According to ML-r²SCAN with HSE06 band edges, a Va_O center in Ra2Si3O8 [P2_1/c, No. 14] (in the growth limit that most favours this defect) (remark: further charges may be stable) has a midgap formation energy of 1.02 eV. At the ML-r²SCAN+rVV10 with HSE06 band edges level, a N_S center in RbScP2S7 [C2, No. 5] (in the growth limit that most favours this defect) (remark: further charges may be stable) shows a midgap formation energy of 1.44 eV. According to an ML model of the study of a defect (r²SCAN+rVV10, against HSE06's band edges), a Cl_Te center in ordered Sn0.5Ge0.5Te [Pm, No. 6] (remark: further charges may be stable) has an E_form (mid-gap Fermi level, growth conditions favoring the defect) of 0.95 eV. At the ML-r²SCAN with HSE06 band edges level, Ge vacancy in Zn2GeSiP4 [I-4] (in the growth that favours it most) (remark: further charges may be stable) shows a midgap formation energy of 2.49 eV. At the ML-r²SCAN with HSE06 band edges level, a C_Mg center in La2Mg6C3N4O6 [P6_3/mmc, No. 194] (in the growth limit that most favours this defect) (remark: further charges may be stable) shows a midgap formation energy of 3.65 eV. According to ML-r²SCAN with HSE06 band edges, a Ta_i center in LaGeTaO6 [P312, No. 149] (in the growth limit that most favours this defect) (remark: further charges may be stable) has a midgap formation energy of 0.87 eV. At the ML-r²SCAN+rVV10 with HSE06 band edges level, a Va_Ga center in ordered Al0.75Ga0.25P [P-43m, No. 215] (in the growth limit that most favours this defect) (remark: further charges may be stable) shows a midgap formation energy of 3.78 eV. According to an ML model of the study of a defect (r²SCAN+rVV10, against HSE06's band edges), Sb on Se's site in CsInSe2 [C2/c] (remark: further charges may be stable) has an E_form (mid-gap Fermi level, growth conditions favoring the defect) of 1.18 eV. According to ML-r²SCAN with HSE06 band edges, N on O's site in CaSO4 [Cmcm] (in the growth that favours it most) (remark: further charges may be stable) has a midgap formation energy of 2.51 eV. At the ML-r²SCAN with HSE06 band edges level, a Va_B center in BaB2C2 [I4/mcm, No. 140] (in the growth limit that most favours this defect) (remark: further charges may be stable) shows a midgap formation energy of 2.80 eV. At the ML model of the study of a defect (r²SCAN+rVV10, against HSE06's band edges) level, an Ag_i center in Cu2CdGeTe2Se2 [C2, No. 5] (remark: further charges may be stable) shows an E_form (mid-gap Fermi level, growth conditions favoring the defect) of 1.12 eV. At the ML-r²SCAN+rVV10 with HSE06 band edges level, a Fe_Al center in AgMg2AlSe4 [I-42m, No. 121] (in the growth limit that most favours this defect) (remark: further charges may be stable) shows a midgap formation energy of 0.44 eV. According to ML-r²SCAN with HSE06 band edges, an Y_Ag center in ordered AgGa0.5Al0.5S2 [I-4, No. 82] (in the growth limit that most favours this defect) (remark: further charges may be stable) has a midgap formation energy of 2.04 eV. At the ML-r²SCAN with HSE06 band edges level, a Mn_Sn center in pabstite (BaSnSi3O9) (in the growth limit that most favours this defect) (remark: further charges may be stable) shows a midgap formation energy of 0.31 eV. According to ML-r²SCAN with HSE06 band edges, a N_i center in Sr6TiO8 [Fm-3m, No. 225] (in the growth limit that most favours this defect) (remark: further charges may be stable) has a midgap formation energy of 3.52 eV. According to an ML model of the study of a defect (r²SCAN, against HSE06's band edges), interstitial Cu in BaSn3O4 [P-62c] (remark: further charges may be stable) has an E_form (mid-gap Fermi level, growth conditions favoring the defect) of 1.56 eV.